Surrogate-model predictions

Crystal; Space group; System; Theory; Result
monoclinic ZrO2; -; Zn_Zr–V_Zr pair, q = -6; estimated r2SCAN; activation energy for migration 2.13 eV
SiC; -; -2 state of Cd_Si–V_Si pair, 3C; ML-estimated r2SCAN; hopping barrier for long-range diffusion 4.19 eV
Y2O3; Ia-3; migration of interstitial Ni, bixbyite, charge +1; ML-HSE06; rate-limiting migration barrier 0.86 eV
SnO; P4/nmm; C hopping via vacancies, tetragonal, on O's site, paired with a vacancy of O, charge 0; surrogate r2SCAN; long-range migration barrier 1.53 eV
HfSiO4; I41/amd; Br migration by the interstitial mechanism, zircon-type, charge +3; surrogate r2SCAN; migration barrier 0.89 eV
LaAlO3; R-3c; migration of interstitial As, rhombohedral, charge +1; surrogate HSE06; migration barrier 1.5 eV
GaP; -; Cd(Ga) diffusing via V(Ga) in the -4 charge state, zinc-blende; surrogate r2SCAN; energy barrier for diffusion (excluding formation) 2.12 eV
Sc2O3; Ia-3; interstitial zirconium diffusion, bixbyite, charge +4; estimated r2SCAN; diffusion barrier 2.22 eV